Machine-learning estimates, not calculations

With ML-estimated r²SCAN+rVV10, we obtain for P63/mmc Dy(0001) on Fd-3m NdPt2(110) a work of interfacial separation of 3.5 J m-2.

With ML-estimated r²SCAN+rVV10, we obtain for CuPd(110) on top of Si-terminated Mo5Si3(110) (remark: this method has passed no lab check, and failed one on pairs that react) a work of separation (WoS) of 3.6 J m-2.